Estimates for ideal, clean interfaces

* tetragonal CoGa3 (111)/hexagonal MgTe (10-10): surrogate r2SCAN+rVV10 (remark: this method failed a lab check: work of separation) work of separation per unit area 0.81 J/m²